* Ca2ZnAs2 (space group Cmc21): ML-r2SCAN+rVV10 and r2SCAN elastic stiffness constant C$_{44}$ 28 GPa
* monoclinic LaV$_{5}$Te$_{4}$Mo$_{6}$S$_{8}$ (space group C2/m): ML-r2SCAN elastic stiffness constant C$_{44}$ 46 GPa
* ZnGa5Bi (space group P4/mmm): ML-r2SCAN elastic stiffness constant C$_{44}$ 7 GPa
* triclinic Ba$_{3}$SnS$_{4}$ (space group P-1): ML-r2SCAN+rVV10 elastic stiffness constant C$_{44}$ 19 GPa
* CeBiO3 (space group Pnma): ML-r2SCAN+U elastic stiffness constant C$_{44}$ 38 GPa
* cubic AgNiIrIn (space group F-43m): ML-r2SCAN elastic stiffness constant C$_{44}$ 83 GPa
* tetragonal YCr$_{2}$Ir$_{5}$ (space group P-4m2): ML-r2SCAN elastic stiffness constant C$_{44}$ 118 GPa
* triclinic Ba$_{2}$Hf$_{2}$MgAg$_{4}$Se$_{10}$ (space group P-1): ML-r2SCAN+rVV10 elastic stiffness constant C$_{44}$ 21 GPa
* cubic SrLa$_{2}$Te$_{4}$ (space group Fd-3m): ML-r2SCAN+rVV10 elastic stiffness constant C$_{44}$ 8 GPa
* V6MnGe (space group Pm-3): ML-r2SCAN elastic stiffness constant C$_{44}$ 91 GPa
* monoclinic InY$_{4}$Bi$_{5}$ (space group C2/m): ML-r2SCAN+rVV10 elastic stiffness constant C$_{44}$ 35 GPa
* tetragonal ScNi$_{2}$Mg (space group I4/m): ML-r2SCAN elastic stiffness constant C$_{44}$ 61 GPa
* orthorhombic Th$_{4}$H$_{6}$CuN$_{8}$ (space group Pmn2$_{1}$): ML-r2SCAN+rVV10 elastic stiffness constant C$_{44}$ 37 GPa
* monoclinic Zr$_{2}$Pt$_{3}$In$_{2}$ (space group C2/m): ML-r2SCAN elastic stiffness constant C$_{44}$ 65 GPa
* orthorhombic V$_{3}$SnFe (space group Cmcm): ML-r2SCAN elastic stiffness constant C$_{44}$ 70 GPa
* tetragonal Ga$_{9}$Ag$_{2}$As$_{6}$S$_{4}$ (space group I4/mmm): ML-r2SCAN elastic stiffness constant C$_{44}$ 28 GPa
* monoclinic Sr$_{5}$Co$_{5}$Si$_{3}$Ge$_{2}$ (space group Cm): ML-r2SCAN elastic stiffness constant C$_{44}$ 32 GPa
* monoclinic TlTe$_{2}$F (space group Cm): ML-r2SCAN+rVV10 elastic stiffness constant C$_{44}$ 11 GPa
* tetragonal La$_{4}$SnAsTe$_{2}$ (space group I4/m): ML-r2SCAN+rVV10 elastic stiffness constant C$_{44}$ 26 GPa
* monoclinic Na$_{3}$AlSe$_{3}$ (space group P2$_{1}$/c): ML-r2SCAN elastic stiffness constant C$_{44}$ 11 GPa
* cubic ZrMn$_{2}$InO (space group Pm-3m): ML-r2SCAN elastic stiffness constant C$_{44}$ 66 GPa
* MnCrPd2Pt5W (space group I-43m): ML-r2SCAN elastic stiffness constant C$_{44}$ 115 GPa
* tetragonal MoCr$_{4}$ (space group I4/m): ML-r2SCAN elastic stiffness constant C$_{44}$ 107 GPa
* HfAl4Cu7Rh6 (space group Fm-3m): ML-r2SCAN elastic stiffness constant C$_{44}$ 96 GPa